Surrogate-model predictions for possibly hypothetical materials

When the CoSi2(110)–ML BiOI interface is calculated with ML-r2SCAN+rVV10, the rigid work of separation is 0.32 J/m^2.
When monolayer PtS2 on Ca2N is calculated with ML-r2SCAN+rVV10, the rigid work of separation is 2.19 J/m^2.
We ran ML-r2SCAN+rVV10 on monolayer α-In2Se3 (tetrahedral In down) on Ir(100) and found that its rigid work of separation is 2.89 J/m^2.
When the Sn(100)–ML MoSi2N4 interface is calculated with ML-r2SCAN+rVV10, the rigid work of separation is 0.32 J/m^2.
When monolayer PdS2 on W(100) is calculated with ML-r2SCAN+rVV10, the rigid work of separation is 6.25 J/m^2.
We ran ML-r2SCAN+rVV10 on the Rh(100)–ML TiS3 interface and found that its rigid work of separation is 3.23 J/m^2.
We ran ML-r2SCAN+rVV10 on monolayer ZrS3 on HfTe2 and found that its rigid work of separation is 0.26 J/m^2.
We ran ML-r2SCAN+rVV10 on the TiN(100)–ML HfSe2 interface and found that its rigid work of separation is 0.90 J/m^2.
When monolayer ZrSe2 on Os(0001) is calculated with ML-r2SCAN+rVV10, the rigid work of separation is 1.47 J/m^2.
When the Ni(111)–ML SnSe interface is calculated with ML-r2SCAN+rVV10, the rigid work of separation is 1.70 J/m^2.
When monolayer ZrNCl on PdBi2 is calculated with ML-r2SCAN+rVV10, the rigid work of separation is 0.29 J/m^2.
When monolayer TiS3 on ZrSiSe is calculated with ML-r2SCAN+rVV10, the rigid work of separation is 0.31 J/m^2.
We ran ML-r2SCAN+rVV10 on the TiTe2–ML PtTe2 interface and found that its rigid work of separation is 0.28 J/m^2.
We ran ML-r2SCAN+rVV10 on the WSi2(110)–ML ZrNCl interface and found that its rigid work of separation is 0.38 J/m^2.
When the In(001)–ML WS2 interface is calculated with ML-r2SCAN+rVV10, the rigid work of separation is 0.38 J/m^2.
When the PtTe–ML WSi2N4 interface is calculated with ML-r2SCAN+rVV10, the rigid work of separation is 0.30 J/m^2.
When the TaC(100)–ML InSe interface is calculated with ML-r2SCAN+rVV10, the rigid work of separation is 0.57 J/m^2.
We ran ML-r2SCAN+rVV10 on the Mo(100)–ML InSe interface and found that its rigid work of separation is 4.78 J/m^2.
We ran ML-r2SCAN+rVV10 on the Fe(110)–ML α-In2Se3 (octahedral In down) interface and found that its rigid work of separation is 3.93 J/m^2.
When the Ru(10-10)–ML InSe interface is calculated with ML-r2SCAN+rVV10, the rigid work of separation is 3.72 J/m^2.
We ran ML-r2SCAN+rVV10 on the Nb2CS2–ML GaTe interface and found that its rigid work of separation is 0.27 J/m^2.
When the ZrC(100)–ML MoS2 interface is calculated with ML-r2SCAN+rVV10, the rigid work of separation is 0.58 J/m^2.
We ran ML-r2SCAN+rVV10 on the RuO2(110)–ML GaTe interface and found that its rigid work of separation is 0.40 J/m^2.
When the Fe(110)–ML BiOI interface is calculated with ML-r2SCAN+rVV10, the rigid work of separation is 0.75 J/m^2.